Estimated by a model fitted to DFT

With surrogate r²SCAN+rVV10, we obtain for P4/mmm CoPt (001) grown on Pm3̄m Ca₃PN (100) (remark: this method failed a lab check: work of separation) a work of separation of 2.3 J/m².